Surrogate-model predictions

## SiC (space group P63mc), N migration by the interstitial mechanism, 4H, charge +1
estimated DFT-r2SCAN results
migration barrier: 2.1 eV